Within ML-r2SCAN, a (0001) slab of YRu₂ (P6₃/mmc) is found to have an E_surf of 2.01 J/m^2. Within ML-HSE06, a (110) slab of V₄SiSe₄S₄ (F-43m) (from the bulk band edges) is found to have a VBM depth below vacuum of 5.93 eV. Na(110) on LaOBr(001) (matlockite structure) was studied in ML-r²SCAN+rVV10 with HSE06 band edges, where its φBn equals 0.42 eV. Within ML-r²SCAN+rVV10 with HSE06 band edges, a KMgF₃(100) [Pm-3m]/ZrO₂(110) [Fm-3m] junction is found to have a VBM of KMgF₃ relative to ZrO₂ of -3.10 eV. Within ML-r2SCAN, glassy Hf-Zr-Al-O (cation ratio Hf:Zr:Al = 65:24:11) (remark: a learned potential made the glass) is found to have a static relative permittivity of 19.3. Within ML-r²SCAN+rVV10, Pm-3m PrCd(110) on Fd-3m La2Hf2O7(110) (remark: this method failed a lab check) is found to have a work of separation (WoS) of 1.02 J/m^2. Within ML-r2SCAN, Ca₃SrSi₈O₈N₈ (P1) (remark: without LO-TO splitting) is found to have a top zone-centre optical mode of 1114 1/cm. Within ML-DD-RSH-CAM, the Si_N defect in N (Fd-3m) (remark: further charges may be stable) is found to have an acceptor ionization energy (-1/0) of 5.18 eV. Within ML-r²SCAN+rVV10, Y₃GeAs (Pnma) is found to have an estimated E_gap of 0.00 eV. The neutral Vac_Te defect in V₂TeO₈ (Cm) (Te-rich) was studied in ML-r2SCAN, where its ΔEf equals 8.54 eV. a-Si-Ti-O-N (cation ratio Si:Ti = 78:22, N/(N+O) = 0.19) was studied in an ML model of a learned potential, where its mass per unit volume equals 2.64 g/cm3. Within ML-r²SCAN+rVV10, quasi-harmonic to first order, VPt24W2 (P2/m) is found to have a mean linear thermal expansion coefficient at room temperature from r2SCAN of 8.0 ppm/°C. Within ML-r²SCAN with HSE06 band edges, the α-Ga₂O₃(0001)/HfRu interface (remark: this method failed a lab check) is found to have a φBn of 0.23 eV. Within ML-r²SCAN+rVV10 with HSE06 band edges, the Beᵢ defect in MgBeSe₂ (I-42d) (under the most favorable growth conditions for the defect) (remark: further charges may be stable) is found to have a defect formation energy with EF halfway between the VBM and CBM of 2.13 eV. Tl₂GeMnCl₆ (P-1) was studied in ML-HSE06, where its estimated E_gap equals 3.38 eV. Within ML-r²SCAN with HSE06 band edges, the Sc_Co defect in ScCoO₃ (R-3) (under the most favorable growth conditions for the defect) (remark: further charges may be stable) is found to have a defect formation energy with EF halfway between the VBM and CBM of 0.72 eV.